Estimates for ideal, clean interfaces

## BaAgP(10-12) deposited on MgF2(100)
ML-estimated r2SCAN+rVV10 results
work of separation: 0.64 J/m²

## MgPSe3(0001) deposited on Ca4Bi2O(001)
ML-estimated r2SCAN+rVV10 results
work of separation: 0.39 J/m²

## TiSi(210) deposited on CsPbF3(100)
ML-estimated r2SCAN+rVV10 results
remark: this method failed a lab check: work of separation
work of separation: 1.02 J/m²

## rhombohedral CuAlO2(01-12) deposited on RbYS2(0001)
ML-estimated r2SCAN+rVV10 results
work of separation: 0.26 J/m²